Estimates for ideal, clean interfaces

Task: estimate the ML-estimated r²SCAN+rVV10 result for a film of Pd₁₃Te₃(111) (Fd-3m) on In(101) (I4/mmm).
Answer: interfacial work of separation 2.95 J m⁻²

Q: What does ML-estimated r²SCAN+rVV10 give for a film of Ta₂C(01-11) (P-3m1) on AgAlTe₂(103) (I-42d) (remark: this method failed a lab check: work of separation)?
A: The interfacial work of separation is 1.84 J m⁻².